ML-r2SCAN+rVV10 gives K3HgCl5 in P-4 an electron effective mass m* of 0.77 mₑ.
ML-r2SCAN+U predicts that MnGe2F6 in Pbam has an electron effective mass m* of 1.13 mₑ.
ML-r2SCAN+rVV10 predicts that Rb2Ac2PaS6 in C2/m has an electron effective mass m* of 3.4 mₑ.
ML-r2SCAN+U gives NbV5P6H4O28 in P21/m an electron effective mass m* of 13.1 mₑ.
ML-r2SCAN+rVV10 predicts that SnEuH2I2 in P4mm has an electron effective mass m* of 0.44 mₑ.
ML-r2SCAN+U predicts that Zn2Co(YO3)2 in C2/m has an electron effective mass m* of 0.52 mₑ.
ML-r2SCAN+rVV10 predicts that MgC2Se2O6F6 in R-3 has an electron effective mass m* of 4.0 mₑ.
ML-r2SCAN predicts that Rb4ZnTe5 in C2/c has an electron effective mass m* of 0.65 mₑ.